Values estimated by a neural network for known or invented materials (not first-principles results).

| compound | space group | method | VLT (10 nm film) [%] |
|---|---|---|---|
| hexagonal strontium copper germanide SrCu₂Ge | P6₃/mmc | ML-r2SCAN | 41.0 |
| orthorhombic AsLa₄PSe₂ | Cmcm | ML-r2SCAN+rVV10 | 65.7 |
| rhombohedral Ag₆Cu₅In₈La₂Pt₂ | R3m | ML-r2SCAN | 30.0 |
| tetragonal Ag₅In₃La₆Rh₄Zn₄ | P4/mmm | ML-r2SCAN | 27.6 |
| monoclinic intermetallic CrNbSn₄ | C2/m | ML-r2SCAN+U | 16.0 |
| tetragonal yttrium copper platinum germanide YCuPtGe₂ | P4/nmm | ML-r2SCAN | 33.1 |
| tetragonal intermetallic Fe₂ZrPt₉ | P4/mmm | ML-r2SCAN | 10.7 |
| Co2InGa | P4/mmm | ML-r2SCAN | 30.1 |
| orthorhombic calcium nickel phosphide Ca₃NiP₂ | Pnma | ML-r2SCAN+rVV10 | 43.1 |
| orthorhombic intermetallic Ni₂Zn₂Al | Pmmn | ML-r2SCAN | 40.0 |
| orthorhombic lanthanum nickel palladium germanide La₃Ni₂Pd₂Ge₄ | Immm | ML-r2SCAN | 38.4 |
| Sc4RhSe2Br | P2/m | ML-r2SCAN+rVV10 | 47.9 |
| monoclinic intermetallic Y₃RhGa₃ | C2/m | ML-r2SCAN | 33.4 |
| monoclinic CaMg₂Te₁₂Y₅Zr₂ | C2/m | ML-r2SCAN+rVV10 | 59.3 |
| tetragonal cerium bismuth selenide CeBiSe | P4/nmm | ML-r2SCAN+rVV10 | 49.9 |
| orthorhombic Ag₆Ba₃Ga₈La₆Zn₄ | Cmce | ML-r2SCAN | 25.2 |